According to ML-r²SCAN+rVV10, non-crystalline Sc31.1W6.4O56.3N6.3 (remark: a learned potential made the glass) has a modulus of elasticity of 123 GPa.
At the ML-r2SCAN level, Sc2Pd3S6 (R-3m) shows a shear modulus μ of 16.7 GPa.